* BP(110) (F-43m)/PtS2(0001) (P-3m1) heterointerface: ML-r2SCAN+rVV10 with HSE06 band edges ΔE_v (BP relative to PtS2) -0.25 eV
* CsCl(110) (Pm-3m)/KZnF3(100) (Pm-3m) heterointerface: ML-r2SCAN+rVV10 with HSE06 band edges ΔE_v (CsCl relative to KZnF3) 0.92 eV
* MgPdF6(01-12) (R-3)/CuI(110) (F-43m) heterointerface: ML-r2SCAN+rVV10 with HSE06 band edges ΔE_v (MgPdF6 relative to CuI) -3.30 eV
* KTaO3(110) (Pm-3m)/HfS2(0001) (P-3m1) heterointerface: ML-r2SCAN+rVV10 with HSE06 band edges ΔE_v (KTaO3 relative to HfS2) -0.87 eV
* La2Hf2O7(110) (Fd-3m)/Tl2PtCl6(100) (Fm-3m) heterointerface: ML-r2SCAN+rVV10 with HSE06 band edges ΔE_v (La2Hf2O7 relative to Tl2PtCl6) 0.16 eV
* RuIn3(101) (P42/mnm)/PdF4(100) (Fdd2) heterointerface, coincidence cell 2: ML-r2SCAN+rVV10 with HSE06 band edges ΔE_v (RuIn3 relative to PdF4) 1.82 eV
* CuCl(100) (F-43m)/MgGeP2(100) (I-42d) heterointerface: ML-r2SCAN+rVV10 with HSE06 band edges ΔE_v (CuCl relative to MgGeP2) 0.09 eV
* Li2Se(110) (Fm-3m)/ZrGeO4(112) (I41/a) heterointerface: ML-r2SCAN+rVV10 with HSE06 band edges ΔE_v (Li2Se relative to ZrGeO4) 2.18 eV
* ZnAl2Te4(100) (I-4)/CaF2(111) (Fm-3m) heterointerface: ML-r2SCAN+rVV10 with HSE06 band edges ΔE_v (ZnAl2Te4 relative to CaF2) 3.35 eV
* Ba2BiSbO6(10-14) (R-3)/TiNiSn(110) (F-43m) heterointerface: ML-r2SCAN+rVV10 with HSE06 band edges ΔE_v (Ba2BiSbO6 relative to TiNiSn) -1.40 eV
* Fm-3m NaI(100) on P4mm BaTiO3(100): ML-r2SCAN+rVV10 with HSE06 band edges ΔE_v (NaI relative to BaTiO3) 1.88 eV
* KF(100) (Fm-3m)/SiO2(101) (P41212) heterointerface: ML-r2SCAN+rVV10 with HSE06 band edges ΔE_v (KF relative to SiO2) 0.80 eV
* Mg3Sb2(0001) (P-3m1)/Ba3Nb2O8(01-12) (R-3m) heterointerface, coincidence cell 2: ML-r2SCAN+rVV10 with HSE06 band edges ΔE_v (Mg3Sb2 relative to Ba3Nb2O8) 4.69 eV
* NaF(100) (Fm-3m)/CsO(011) (Immm) heterointerface: ML-r2SCAN+rVV10 with HSE06 band edges ΔE_v (NaF relative to CsO) -5.84 eV
* KLaO2(10-14) (R-3m)/Ca2PI(10-14) (R-3m) heterointerface, coincidence cell 3: ML-r2SCAN+rVV10 with HSE06 band edges ΔE_v (KLaO2 relative to Ca2PI) -2.16 eV
* SiC(110) (F-43m)/NaCl(100) (Fm-3m) heterointerface: ML-r2SCAN+rVV10 with HSE06 band edges ΔE_v (SiC relative to NaCl) 2.73 eV